Rough figures, taken from calculations and perturbed at random

formula & symmetry & case & theory & remark & result \\
\hline
hexagonal La2O3 & - & F_O-O_i pair & approximate HSE06 & the host may rearrange around F_O–O_i(-3) & binding energy (Fermi level at the conduction band's bottom) 0.89 eV \\
α-quartz SiO2 & - & C on Si's site next to Mg on Si's site & approximate HSE06 & C_Si–Mg_Si can rearrange into a lower defect & 0/-1 level relative to the VBM 2.96 eV \\
zinc-blende ZnS & - & +1 state of the interstitial Ti atom, unpaired electrons: 3 & approximate r2SCAN & If the spin changes on the way, to 1 unpaired electrons, the barrier in r2SCAN could be as low as 1.22 eV; If the spin changes on the way, to 1 unpaired electrons, the barrier in HSE06 could be as low as 1.34 eV & kinetic barrier to long-range diffusion (in all three dimensions) 2.08 eV \\
monoclinic HfO2 & P21/c & Sn atom occupying a Hf site beside substitutional Lu on the Hf sublattice & approximate HSE06 & - & CBM-referenced depth of ε(0/-1) 5.26 eV \\
SiC & - & mobile interstitial Mo carrying total charge +1, 4H, unpaired electrons: 1 & approximate r2SCAN & - & hopping barrier for long-range diffusion (within the (0 0 1) plane) 3.43 eV \\
alpha-Al2O3 & R-3c & one F atom in place of a host O atom and Zr substituting for Al on neighbouring sites & approximate HSE06 & - & ε(+2/+1) referenced to the valence band edge 5.36 eV \\
SiGe & F-43m & mobile interstitial O, q = 0, ordered zinc-blende & approximate HSE06 & The final single points moved r2SCAN's barrier by -0.16 eV, so it depends on the k-points, or on which electronic state a run finds & migration barrier (in all three dimensions) 2.59 eV \\
hafnon, HfSiO4 & - & N at a site normally held by O and F on the O sublattice side by side & approximate HSE06 & - & pair binding energy at total charge +3 -0.48 eV \\
wurtzite GaN & - & first-neighbour pair formed by one Mn atom in place of a host Ga atom and C occupying one Ga site & approximate HSE06 & - & binding energy of the neutral pair 2.05 eV \\
CaF2 & Fm-3m & La on Ca's site next to a vacancy of Ca & approximate HSE06 & the host may rearrange around La_Ca–v_Ca(+2); a lower state of La_Ca–v_Ca(+2) may be missing; the host may rearrange around La_Ca–v_Ca(+1) & +2/+1 ionization level above the VBM 0.72 eV \\
zinc-blende ZnTe & - & aluminum replacing a zinc atom next to a phosphorus atom occupying a tellurium site & approximate HSE06 & - & binding energy with the Fermi level at mid-gap 0.41 eV \\
bixbyite In2O3 & Ia-3 & C_O substitution paired with substitutional Si on the In sublattice & approximate HSE06 & C_O–Si_In(+5) has rearranged away from the named sites; C_O–Si_In(+5) may not be converged; C_O–Si_In(+4) has rearranged away from the named sites & energy of the +5/+4 transition above the valence band top 2.65 eV \\
zircon, ZrSiO4 & - & O vacancy paired with the O vacancy & approximate HSE06 & - & transition level above valence band (+4/+1) 4.08 eV \\
ZrO2 & P21/c & vacancy-mediated Mg diffusion, monoclinic, on Zr's site, paired with a vacancy of Zr, charge -6 & approximate r2SCAN & The guest and the vacancy have formal charges of one sign, so they may repel, and be kept together only by the definition & diffusion barrier (along [0 0 1]) 1.55 eV \\
GeO2 & P42/mnm & migration of interstitial Fe, rutile, charge +3, unpaired electrons: 1 & approximate r2SCAN & By the program's test, r2SCAN's top is a crossing of two electronic states, and not a smooth saddle; If the spin changes on the way, to 3 unpaired electrons, the barrier in r2SCAN in the smaller cell could be as low as 1.03 eV; If the spin changes on the way, to 5 unpaired electrons, the barrier in r2SCAN could be as low as 0.42 eV; In HSE06 the form with 5 unpaired electrons is 0.19 eV lower, and its own barrier is 0.32 eV & migration barrier (along [0 0 1]) 1.52 eV \\
HfZrO4 & Pc & single Al atom replacing Hf in the first coordination shell of F at a site normally held by O, an ordered alloy & approximate HSE06 & - & binding energy (positive if they attract) (Al_Hf(-1) + F_O(+1) → Al_Hf–F_O(0)) 0.55 eV \\